Estimates for ideal, clean interfaces

film of orthorhombic NiSi(111) on hexagonal MoC(10-10) by ML-predicted r2SCAN+rVV10 -> work of separation 3.78 J/m²
film of tetragonal V3B2(201) on cubic CsCl(110) by ML-predicted r2SCAN+rVV10 (remark: this method failed a lab check: work of separation) -> work of separation 0.68 J/m²
film of β′-NbRu(101) on hexagonal NbN(10-10) by ML-predicted r2SCAN+rVV10 -> work of separation 3.61 J/m²
film of hexagonal LaGa2(0001) on L12 NbRh3(110) by ML-predicted r2SCAN+rVV10 -> work of separation 3.95 J/m²
I-4 Zr3Te(110) on I41md TaAs(103) by ML-predicted r2SCAN+rVV10 -> work of separation 3.52 J/m²
Ni(111)/Zr-terminated CaZrO3(010) by ML-predicted r2SCAN+rVV10 (remark: this method failed a lab check: a work of adhesion's change between two substrates) -> work of separation 1.62 J/m²
film of hexagonal Dy(0001) on α-ThSiO4(100) by ML-predicted r2SCAN+rVV10 (remark: this method failed a lab check: work of separation) -> work of separation 1.83 J/m²
Hf(0001) on HfSiO4(101) (zircon structure) by ML-predicted r2SCAN+rVV10 (remark: this method failed a lab check: a work of adhesion's change between two substrates) -> work of separation 1.97 J/m²
film of rutile RuO2(110) on orthorhombic ScGe2(001) by ML-predicted r2SCAN+rVV10 -> work of separation 2.8 J/m²
film of Td-WTe2(001) on tetragonal Sn(100) by ML-predicted r2SCAN+rVV10 -> work of separation 0.4 J/m²
film of cubic Sc3InN(110) on tetragonal MnIr(112) by ML-predicted r2SCAN+rVV10 -> work of separation 3.13 J/m²
Ce(111)/Co-terminated CoSi(111) by ML-predicted r2SCAN+rVV10 (remark: this method has passed no lab check, and failed one on pairs that react) -> work of separation 3.33 J/m²
film of hexagonal InN(10-10) on tetragonal RbAgO(110) by ML-predicted r2SCAN+rVV10 -> work of separation 0.85 J/m²
film of fcc Au(110) on tetragonal TiAl(001) by ML-predicted r2SCAN+rVV10 -> work of separation 4.35 J/m²
film of tetragonal Ti2N(110) on orthorhombic Zr3AlN(001) by ML-predicted r2SCAN+rVV10 -> work of separation 3.53 J/m²
film of L12 NbRh3(100) on hexagonal NiSb(10-11) by ML-predicted r2SCAN+rVV10 -> work of separation 3.56 J/m²